Surrogate-model predictions

## molybdenite (MoS2) in P63/mmc, H interstitial as a nearest neighbour of Fe on the Mo sublattice
estimated HSE06 results
complex binding energy, Fe_Mo(0) + H_i(-1) → Fe_Mo–H_i(-1): 0.02 eV

## ferroelectric orthorhombic HfO2, Ba on Hf's site next to W on Hf's site
surrogate HSE06 results
remark: shallow levels aren't counted
thermodynamic charge transition level (-1/-2) from the valence band: 3.94 eV

## α-BeO, first-neighbour pair formed by Ti substituting for Be and substitutional Si on the Be site
surrogate HSE06 results
remark: shallow levels aren't counted
-2/-4 thermodynamic level (from VBM): 9.13 eV

## zinc-blende GaP in F-43m, interstitial Cr next to interstitial vanadium (V, which isn't a vacancy)
ML-hybrid DFT (HSE06) results
complex binding energy for neutral defects (positive means attraction): 0.99 eV

## litharge-type SnO, complex of substitutional B on the Sn sublattice and C in place of one O atom
ML-HSE06 results
remark: shallow levels aren't counted
transition level above valence band (+5/+4): 0.09 eV

## wurtzite AlN in P63mc, Sn_Al-Li_i complex
ML-predicted HSE06 results
binding energy of the -2 complex: 1.22 eV

## Si3N4 in P63/m, interstitially diffusing B in charge state +3, β-phase
ML-estimated HSE06 results
rate-limiting migration barrier: 0.78 eV

## A-type La2O3, nearest-neighbour pair of In at a site normally held by La and Si on the O sublattice
ML-estimated HSE06 results
binding energy of the pair in charge state -2: 1.33 eV

## cubic Sc2O3 in Ia-3, F on O's site next to Y on Sc's site
ML-HSE06 results
remark: shallow levels aren't counted
0/-1 transition level relative to the CBM (downward): 0.5 eV

## HfZrO4 in Pc, Li_i defect paired with Zn on the Zr sublattice at nearest-neighbour distance, an ordered alloy
surrogate HSE06 results
binding energy (positive if they attract) (Zn_Zr(-1) + Li_i(+1) → Zn_Zr–Li_i(0)): 0.83 eV

## zinc-blende InP, substitutional As on the In sublattice paired with Zn in place of one In atom
surrogate HSE06 results
binding energy for all-neutral constituents: 1.24 eV

## 4H-SiC, I_Si-Mg_Si complex
estimated HSE06 results
defect-pair binding energy for I_Si(+3) + Mg_Si(-2) → I_Si–Mg_Si(+1): 2.56 eV